Surrogate-model predictions

Within ML-HSE06, the Al-Cu pair (Al_O–Cu_Al) in θ-Al2O3 (remark: shallow levels aren't counted) is found to have a (2−/3−) CTL above the VBM of 5.94 eV.
Within surrogate HSE06, Al on Si's site next to Ga on Hf's site in HfSiO4 (I41/amd) (remark: shallow levels aren't counted) is found to have a (0/1−) CTL above the VBM of 1.08 eV.
The O-Re pair (O_C–Re_C) in cubic diamond (C) was studied in surrogate HSE06 (remark: shallow levels aren't counted), where its (0/1−) CTL above the VBM equals 3.85 eV.
Within ML-estimated HSE06, the As-Br pair (As_Si–Br_N) in beta-Si3N4 (P63/m) (remark: shallow levels aren't counted) is found to have a (3+/1+) CTL above the VBM of 1.49 eV.
Within ML-estimated HSE06, the Ta-Be pair (Ta_Al–Be_i) in AlN (remark: shallow levels aren't counted) is found to have a (4+/2+) CTL above the VBM of 2.41 eV.
Sn on Ge's site next to Zn on Ge's site in diamond-cubic Ge (Fd-3m) was studied in ML-HSE06 (remark: shallow levels aren't counted), where its (1−/2−) CTL above the VBM equals 0.18 eV.
The Li-O pair (Li_i–O_i) in α-quartz SiO2 (P3221) was studied in ML-predicted HSE06 (remark: shallow levels aren't counted), where its (0/1−) CTL above the VBM equals 3.18 eV.
The As-Re pair (As_O–Re_Zr) in monoclinic ZrO2 (P21/c) was studied in surrogate HSE06 (remark: shallow levels aren't counted), where its (8+/6+) CTL above the VBM equals 1.31 eV.
Within ML-estimated HSE06, the Cl-vacancy pair (Cl_O–Vac_Sn) in cassiterite (SnO2) (remark: shallow levels aren't counted) is found to have a (2−/3−) CTL above the VBM of 2.38 eV.
Within ML-predicted HSE06, F on O's site next to P on O's site in bixbyite In2O3 (Ia-3) (remark: shallow levels aren't counted) is found to have a (2+/0) CTL above the VBM of 1.72 eV.
Cu on Hf's site next to Ge on Zr's site in HfZrO4 (Pc) (an ordered alloy) was studied in surrogate HSE06 (remark: shallow levels aren't counted), where its (1+/0) CTL above the VBM equals 0.68 eV.
The Cu-Cu pair (Cu_Hf–Cu_Hf) in baddeleyite-type HfO2 was studied in ML-estimated HSE06 (remark: shallow levels aren't counted), where its (4−/5−) CTL above the VBM equals 3.85 eV.
Within estimated HSE06, the As-Y pair (As_O–Y_Al) in rhombohedral perovskite LaAlO3 (remark: shallow levels aren't counted) is found to have a (1+/0) CTL above the VBM of 2.33 eV.
The Cl-Zr pair (Cl_C–Zr_C) in 4H-SiC was studied in ML-predicted HSE06 (remark: shallow levels aren't counted), where its (5+/4+) CTL above the VBM equals 0 eV.
Within ML-HSE06, the Ga-H pair (Ga_O–H_i) in ZnO (remark: shallow levels aren't counted) is found to have a (4+/2+) CTL above the VBM of 0.44 eV.
The Cu-Cu pair (Cu_Zn–Cu_i) in ZnSe was studied in ML-estimated HSE06 (remark: shallow levels aren't counted), where its (1+/0) CTL above the VBM equals 0.15 eV.
The Ge-Sb pair (Ge_Ga–Sb_Ga) in monoclinic InGaZnO4 (P2/m) (ordered alloy) was studied in ML-HSE06 (remark: shallow levels aren't counted), where its (3+/1+) CTL above the VBM equals 2.97 eV.
Within ML-HSE06, the vacancy-Na pair (Vac_N–Na_i) in orthorhombic Si2N2O (Cmc21) (remark: shallow levels aren't counted) is found to have a (0/1−) CTL above the VBM of 5.16 eV.
The As-N pair (As_O–N_O) in monoclinic Ga2O3 was studied in estimated HSE06 (remark: shallow levels aren't counted), where its (2+/1+) CTL above the VBM equals 2.31 eV.
The Lu-H pair (Lu_Ti–H_i) in rutile TiO2 (P42/mnm) was studied in ML-estimated HSE06 (remark: shallow levels aren't counted), where its (1+/0) CTL above the VBM equals 0.34 eV.
Within ML-estimated HSE06, a vacancy of Si next to interstitial C in zinc-blende SiGe (F-43m) (an ordered alloy) (remark: shallow levels aren't counted) is found to have a (0/1−) CTL above the VBM of 0.57 eV.
Within surrogate HSE06, the Cl-Co pair (Cl_i–Co_i) in Si (remark: shallow levels aren't counted) is found to have a (1+/0) CTL above the VBM of 0.67 eV.
Within surrogate HSE06, the Ta-Na pair (Ta_Ca–Na_i) in cubic CaF2 (Fm-3m) (remark: shallow levels aren't counted) is found to have a (1+/0) CTL above the VBM of 7.74 eV.
Within surrogate HSE06, the Br-C pair (Br_Te–C_Te) in CdTe (remark: shallow levels aren't counted) is found to have a (1+/1−) CTL above the VBM of 0.28 eV.